Estimates, from a fitted model

Columns: ML-estimated fundamental band gap [eV]; ML-estimated energy of formation [eV/atom]; ML-estimated room-temperature thermal conductivity [W/mK]; ML-estimated average atomic volume [Å³]; ML-estimated Debye temperature [kelvin]
cubic Eu0.97Sr0.03Te (Fm-3m) = 2.14 -1.96 2.18 36 187
H15IrPtBr5N5 = 2.12 -0.43 1.55 12.9 212
Zn0.8Ba1.2V2Se7 = 0.99 -1.06 0.64 25 193
Ag2HgSBr2 (Cmc21) = 2.26 -0.40 0.196 27 110
Sr2MgTeO6 = 4.29 -2.66 3.50 12.4 507
Bi2ErO4Br0.8Cl0.2 = 2.44 -2.15 1.51 16.9 271
AgSbP2S6 = 1.99 -0.29 1.00 22 218
Li1.7Ag0.3Se = 2.97 -1.22 1.77 18.8 300
orthorhombic Ba3GaSe3.9O0.1Br (Pnma) = 2.89 -1.98 0.68 31 189
CuGa0.36In0.64S2 = 1.76 -0.66 3.47 20 296
Lu0.4Dy0.6VO4 = 3.63 -3.16 6.6 13.2 408
ZnTi0.96Zr0.04O3 = 3.61 -2.71 3.33 10.4 549
Eu6As6S17 = 1.58 -1.17 1.33 23 234
Si0.3B0.7 = 1.90 -0.08 38.2 10.6 1000
SbCu6S5Cl = 1.41 -0.33 0.80 18.2 254
BiV3O9 = 2.09 -2.13 1.59 13.4 335